These calculated values have been blurred a little, so none is exact

Calculations on Mg on Hf's site next to Ti on Hf's site in HfO2 (Pca21) with approximate HSE06 (remark: Mg_Hf–Ti_Hf(-4) may not be converged) yield a transition level above valence band (-3/-4) of 6.08 eV.